Phosphorus on the gallium site in ordered GaSb<sub>0.5</sub>P<sub>0.5</sub> (space group I-42d) was studied in ML-r²SCAN+rVV10 with HSE06 band edges (remark: further charges may be stable), where its (+1/0) thermodynamic transition level above the valence band edge equals 0.68 eV.
Within ML-HSE06, thorium incorporated on the yttrium sublattice in MoY<sub>6</sub>O<sub>12</sub> (space group R-3) (remark: further charges may be stable) is found to have a (+1/0) thermodynamic transition level above the valence band edge of 2.72 eV.
Aluminum incorporated on the tellurium sublattice in Sr<sub>2</sub>TeF<sub>2</sub> (space group I4/mmm) was studied in ML-r²SCAN with HSE06 band edges (remark: further charges may be stable), where its (+1/0) thermodynamic transition level above the valence band edge equals 1.28 eV.
Within ML-r²SCAN+rVV10 with HSE06 band edges, a vacancy on the sulfur sublattice in NdKS<sub>2</sub> (space group R-3m) (remark: further charges may be stable; 4f levels left out) is found to have a (+1/0) thermodynamic transition level above the valence band edge of 2.87 eV.